These calculated values have been blurred a little, so none is exact.

Density functional theory with approximate hybrid DFT (HSE06) puts the migration barrier (in all three dimensions) for copper diffusing interstitially in 4H-SiC (+1 charge state) at 1.30 eV.
For hydrogen diffusing interstitially in ordered zincblende InGaAs$_{2}$ (+1 charge state), approximate hybrid DFT (HSE06) gives the migration barrier (along [0 1 0]) as 0.43 eV.
Modelling helium diffusing interstitially in ordered ferroelectric HfZrO$_{4}$ (neutral) with approximate hybrid DFT (HSE06), one finds that the migration barrier (within the (0 1 0) plane) is about 1.72 eV.
We report the approximate DFT (r2SCAN) migration barrier (in all three dimensions) for vacancy-mediated lanthanum diffusion on the indium sublattice in zincblende InP (-3 charge state) (remark: The r2SCAN search in 216 sites also met a path whose top is at only about 1.9 eV) as 2.0 eV.
For magnesium diffusing interstitially in 3C-SiC (+2 charge state), we find the approximate hybrid DFT (HSE06) migration barrier (in all three dimensions) to be about 2.75 eV.
With approximate DFT (r2SCAN), the migration barrier (in all three dimensions) for aluminum diffusing interstitially in zincblende CdTe (+1 charge state) is 0.97 eV.
Here the migration barrier (within the (0 0 1) plane) for sodium diffusing interstitially in bulk 2H-WS$_{2}$ (+1 charge state) (remark: r2SCAN's barrier changed by -0.16 eV from the smaller supercell to the larger, so it may not be converged in the cell's size) is given by approximate hybrid DFT (HSE06) as 1.10 eV.
The migration barrier (along [0 1 0]) obtained with approximate hybrid DFT (HSE06) for argon diffusing interstitially in ordered crystalline InGaZnO$_{4}$ (neutral) is about 0.70 eV.
For reference, the approximate DFT (r2SCAN) migration barrier (along [1 0 0]) for sulfur diffusing interstitially in ordered ferroelectric HfZrO$_{4}$ (+2 charge state) is about 1.3 eV.
